Provenance: each value below was estimated by a machine-learned model emulating the named method, and none was calculated or measured. Some random noise has been added.

Question: For an interface holding Ti impurities at 1.1e15 cm⁻² between Al(001) and B-terminated AlB₂(0001) (remark: this method has passed no lab check, and failed one on pairs that react), what is the interfacial work of separation in ML-r2SCAN+rVV10? Answer: 3.99 J/m^2.
For the Nb₀.₉Ti₀.₁O₂.₄₅/SiGe(100) interface with an extra C atom between lattice sites (remark: an idealized interface; a learned potential made the glass), the dopant segregation energy (positive if the dopant prefers the semiconductor interior to every interface site) expected from ML-DFT (r2SCAN) is -2.33 eV.
Entry for one Cd atom in place of a host Mo atom and Bi at a site normally held by Se in adjacent positions in the single-layer MoSe₂ lattice: ML-hybrid DFT (HSE06) neutral-pair binding energy (positive when the pair is more stable than its separate neutral parts) = about 1.3 eV.
Method: ML-DFT (r2SCAN); property: relaxed work of separation; structure: the CoAl(110)-on-Ta-terminated tungsten carbide-structured TaN(10-11) interface carrying 4.4 atoms of N per square nanometre (remark: not checked against measurements); value: 2.6 J/m^2.
For the E<sub>b</sub> (positive if bound) for neutral defects of the B interstitial complexed with Ni on a lattice site in diamond cubic Si (Fd-3m), ML-hybrid DFT (HSE06) yields 3.7 eV.
For the Al₃Sc(111)/ZrC(001) boundary decorated with Mn impurities at 6.8e14 cm⁻² (remark: not checked against measurements), ML-DFT (r2SCAN) gives the film-substrate work of separation (including relaxation, with the impurity remaining on the surface where it is more stable) as 3.2 J/m^2.
The ML-DFT (r2SCAN) prediction for the dopant segregation energy (positive if the dopant prefers the semiconductor interior to every interface site) of the Zn_Si substitutional defect at the interface of Si(100) with an overlayer of Y₀.₈Sr₀.₂O₁.₄ (remark: an idealized interface; a learned potential made the glass) is -0.25 eV.
The ML-DFT (r2SCAN) data give the segregation energy (best interface site versus semiconductor bulk, negative values favour pile-up) for an extra Zr atom between lattice sites at the interface of Ge(100) with an overlayer of IrO₂ (remark: an idealized interface) as -6.2 eV.
When the interface between Sb(0001) and B-terminated ZrB₂(0001) containing 4.8e14 atoms/cm² of C (remark: not checked against measurements) is treated with ML-DFT (r2SCAN), the interfacial work of separation is 0.11 J/m^2.
In the ML-DFT (r2SCAN) description of the Pt(001)/Sr-terminated SrHfO₃(101) junction incorporating an amount of O equivalent to 2/3 ML (remark: not checked against measurements), the work of separation is 1.30 J/m^2.
Entry for the interface between Ag(111) and VSi₂(11-21) containing 5.7 Mn atoms per square nanometre (remark: not checked against measurements): ML-DFT (r2SCAN) separation energy per unit area (after relaxation, impurity kept on the side that minimizes the energy) = 2.12 J/m^2.
